crystal	space group	system	method	S adsorption energy (RPBE) [eV]
Ru2SnSe	Pmn21	(011) surface	ML-RPBE	-1.09